| formula | space group | case | method | remark | result |
|---|---|---|---|---|---|
| (101̄3) MgTi₇Al₁₆Fe₁₂ surface | P3̄m1 | - | ML-r²SCAN | - | work function 4.2 eV |
| BaCaY₂S₅ | P2₁/m | - | ML-r²SCAN | - | electronic permittivity 5.4 |
| Hf-terminated strontium hafnate (101) with a Pt₃Sn (111) overlayer | - | - | ML-r2SCAN+rVV10 with HSE06 band edges | - | electron barrier 3.2 eV |
| melt-quenched amorphous aluminum zirconium boron titanium oxynitride (Al₀.₅₈Zr₀.₃B₀.₀₆Ti₀.₀₆O₁.₃₂₈N₀.₂₃₄) | - | - | ML-r2SCAN with HSE06's shift | a learned potential made the glass; this method failed a lab check | estimated Tauc gap 4.0 eV |
| Mo₅InAs₂ | Pbam | - | ML-HSE06 | - | estimated band gap 0.0 eV |
| MgCd₂O₃ | Imm2 | - | ML-r2SCAN+rVV10 | - | formation energy -1.7 eV/atom |
| BaNi(SeO₃)₂ | I4̄m2 | - | ML-r2SCAN+U | - | mean electron effective mass 4 m_e |
| Y₁₈Cu₄Ag₈Pt₃ | P6̄2m | - | ML-r2SCAN+rVV10 | - | plasma frequency 2.2 eV |
| C₁₀H₁₆O₃ | P2₁ | paired C-on-O and O-on-C antisites, charge: 0 | ML-r2SCAN+rVV10 | - | energy to exchange two nearby atoms 1.8 eV |
| Pt(111) on AlPO4(10−12) (berlinite structure) | - | - | ML-r2SCAN+rVV10 with HSE06 band edges | - | electron barrier 3.7 eV |
| (110) PdGeAs₂ surface | Pna2₁ | - | ML-RPBE | - | adsorption energy of N by RPBE 1.2 eV |
| MgTe | F-43m | Zn on Mg's site | ML-r2SCAN+rVV10 with HSE06 band edges | further charges may be stable | transition level above valence band (+1/0) 0.0 eV |